Surrogate-model predictions

Calculations on P21/m MoTe2(001) on P63/mmc Dy(0001) with surrogate r2SCAN+rVV10 yield a work of separation of 1.93 J/m².